* UTi5N4 [Pban]: ML-DFT (PBEsol) bulk elastic modulus 220 GPa
* Ti4SSe5 [C2/m]: ML-DFT (r2SCAN) plasma frequency ω_p 2.03 eV
* Ca3FeO4 [Cm]: ML-DFT (r2SCAN) ε(0) 12.5
* TaZn7Mo7Ru2Pt14 [R3m]: ML-DFT (r2SCAN) ΔH_f -0.40 eV/atom
* Hf3Zr15Zn15CuPd5 [I4mm]: ML-DFT (r2SCAN) plasma frequency ω_p 2.17 eV
* Sn(100) (I41/amd)/SrCuAs(0001) (P63/mmc): ML-r2SCAN+rVV10 (remark: this method failed a lab check) work of separation W_sep 1.05 J m⁻²
* Sr4Li3Mg5Al3AsP9 [P2]: ML-DFT (r2SCAN) elastic shear modulus 40.5 GPa
* Zr3Mn2Ge2Si [Cmcm], (130) surface plane: ML-DFT (r2SCAN) work function Φ 4.08 eV
* AtAlCl4 [P-42c], substitutional gold impurity at the aluminum site (Au_Al), in the growth that favours it most: ML-r2SCAN with HSE06 band edges (remark: further charges may be stable) midgap formation energy 0.91 eV
* Li12Cu9Ni8Rh [P-3m1]: ML-DFT (r2SCAN) bulk elastic modulus 88 GPa
* Hg0.25Cd0.5Mg0.25S0.5Se0.375Te0.125/MgSe1−xTex (x = 0.125) heterojunction, strained to ZnTe (001): ML-HSE06 with spin–orbit coupling (remark: this method failed a lab check) hole barrier from Hg0.25Cd0.5Mg0.25S0.5Se0.375Te0.125 into MgSe0.875Te0.125 0.40 eV
* Y2RhSi2 [P4/mbm]: ML-DFT (r2SCAN) ΔH_f -0.99 eV/atom
* Bi23RuO37 [P1]: ML-hybrid DFT (HSE06) estimated energy band gap 2.29 eV
* MoRe on a-ZrO2, with 2 interfacial O atoms per nm²: ML-DFT (r2SCAN) (remark: a learned potential made the glass; this method failed a lab check) effective workfunction Φ_eff 4.21 eV
* amorphous SiO2/HfO2 with an oxide layer of 50% V and 50% Y: ML-DFT (r2SCAN) (remark: a learned potential made the glass; this method failed a lab check; the HfO2 is largely crystalline) ΔVt -0.237 V
* β-(InxGa1−x)2O3 (x = 0.125)/β-(InxGa1−x)2O3 (x = 0.25) heterojunction, strained to β-Al0.25Ga1.75O3 (010): an ML model of a dielectric-dependent hybrid with spin–orbit coupling (remark: this method failed a lab check) electron barrier from β-In0.25Ga1.75O3 into β-In0.5Ga1.5O3 -0.28 eV
* Ag2Ga2Te3S [C2], N on Te's site: an ML model of the study of a defect (r2SCAN+rVV10, against HSE06's band edges) (remark: further charges may be stable) ΔE_f of the defect at midgap under optimal growth conditions for its formation 2.48 eV
* SrZnAl3 [Cmcm]: ML-hybrid DFT (HSE06) estimated energy band gap 0.00 eV
* RbCr3O5 [C2/m], at 300 K: ML-DFT (r2SCAN) isotopically pure κ_ph 15.7 W/mK
* Mg3Ta5Ni2IrW4 [P4/mmm], (100) surface plane: ML-DFT (r2SCAN) surface energy γ 2.37 J m⁻²
* CdMgSi2P4 [I-4]: ML-HSE06 with spin-orbit coupling where it matters, averaged at 300 K, over all directions direction-averaged hole mass from HSE06 0.61 m₀
* ordered AlSb0.75As0.25 [P-43m], yttrium interstitial defect (Y_i): an ML model of the study of a defect (r2SCAN, against HSE06's band edges) (remark: further charges may be stable) ΔE_f of the defect at midgap under optimal growth conditions for its formation 2.82 eV
* Fe(110) (Im-3m)/Bi3Se4(0001) (R-3m): ML-r2SCAN+rVV10 (remark: this method failed a lab check) work of separation W_sep 2.30 J m⁻²
* Ba2HgSb2 [Ibam]: ML-r2SCAN+rVV10 effective mass of electrons 0.50 m₀